According to ML-r2SCAN meta-GGA, the (001) facet of ScGe₃In₂ (P4/mmm) has a work function of 4.33 eV.

At the ML-r2SCAN+rVV10 level, K₂MgThTe₄ (P2/m) shows a hole mass of 0.98 m_e.

At the ML-r2SCAN meta-GGA level, amorphous 59.4Al₂O₃–29.2P₂O₅–11.3GeO₂ (mol%) (remark: a learned potential made the glass) shows a static dielectric constant of 6.27.

According to ML-r2SCAN with HSE06 band edges, the VZn₃/H-terminated diamond(111) interface (remark: this method failed a lab check) has an electron barrier of 4.88 eV.

At the ML-r2SCAN+rVV10 level, K₂Rb₂Ge₄S₃O₃ (P1̄) shows a hole mass of 2.54 m_e.

At the ML-r2SCAN+rVV10 level, Pt(001) in contact with MoSi-terminated Mo₃Si(001) (remark: this method failed a lab check) shows a work of separation of 4.99 J/m².

According to ML-HSE06 hybrid DFT, the (010) facet of Sr₄Ca₂Mg₃Be₃Te₁₂ (P2₁2₁2₁) (from the bulk band edges) has an ionization potential of 5.25 eV.

According to ML-r2SCAN with HSE06's shift, a-As₁₈Ga₃₆Se₂₇S₁₉ (remark: a learned potential made the glass; this method failed a lab check) has a predicted Tauc gap of 1.69 eV.